Neural-network predictions for possibly hypothetical materials

The Si_{P} defect in indium phosphide (InP) (space group #186) (optimal growth conditions for forming the defect) was studied in ML-r²SCAN+rVV10 with HSE06 band edges (remark: further charges may be stable), where its formation energy ΔEf with the Fermi level at the center of the bandgap equals 0.93 eV.
Interstitial H in Al4As3P (space group Pmm2) was studied in an ML model of the study of a defect (r²SCAN+rVV10, against HSE06's band edges) (remark: further charges may be stable), where its ΔEf of the defect at midgap under optimal growth conditions for its formation equals 1.90 eV.
Within ML-r²SCAN+rVV10 with HSE06 band edges, the V_{Mo} defect in molybdenum sulfide selenide (MoSeS) (space group #164) (optimal growth conditions for forming the defect) (remark: further charges may be stable) is found to have a formation energy ΔEf with the Fermi level at the center of the bandgap of 4.01 eV.
Within an ML model of the study of a defect (r²SCAN, against HSE06's band edges, with one trapped carrier's self-interaction removed), Nb on Am's site in Zn2AmO2N (space group Cmc21) (remark: further charges may be stable) is found to have a ΔEf of the defect at midgap under optimal growth conditions for its formation of 1.18 eV.
Within an ML model of the study of a defect (r²SCAN, against HSE06's band edges), the H_{i} defect in calcium oxide (CaO) (space group #225) (remark: further charges may be stable) is found to have a ΔEf of the defect at midgap under optimal growth conditions for its formation of 1.75 eV.
The Gd_{Ca} defect in walstromite (BaCa2Si3O9) (optimal growth conditions for forming the defect) was studied in ML-r²SCAN with HSE06 band edges (remark: further charges may be stable), where its formation energy ΔEf with the Fermi level at the center of the bandgap equals -0.95 eV.
The Br_{i} defect in Ba2BrCl3 (space group #166) (optimal growth conditions for forming the defect) was studied in ML-r²SCAN+rVV10 with HSE06 band edges (remark: further charges may be stable), where its formation energy ΔEf with the Fermi level at the center of the bandgap equals 1.92 eV.
Sn on Bi's site in Bi2Te2O5(TeO3)2 (space group P21/c) (in the growth that favours it most) was studied in ML-r²SCAN with HSE06 band edges (remark: further charges may be stable), where its formation energy ΔEf with the Fermi level at the center of the bandgap equals 1.50 eV.
Si on As's site in Cu6As4S9 (space group P1) (in the growth that favours it most) was studied in ML-r²SCAN with HSE06 band edges (remark: further charges may be stable), where its formation energy ΔEf with the Fermi level at the center of the bandgap equals 0.74 eV.
Within ML-r²SCAN+rVV10 with HSE06 band edges, the I_{Te} defect in Cu2CdGeTe2Se2 (space group #42) (optimal growth conditions for forming the defect) (remark: further charges may be stable) is found to have a formation energy ΔEf with the Fermi level at the center of the bandgap of 1.04 eV.
I on O's site in MnPbSe2O6 (space group P42/mmc) (in the growth that favours it most) was studied in ML-r²SCAN with HSE06 band edges (remark: further charges may be stable), where its formation energy ΔEf with the Fermi level at the center of the bandgap equals 2.85 eV.
The Al_{Zn} defect in Zn3TeS2 (space group #9) was studied in an ML model of the study of a defect (r²SCAN, against HSE06's band edges) (remark: further charges may be stable), where its ΔEf of the defect at midgap under optimal growth conditions for its formation equals 0.05 eV.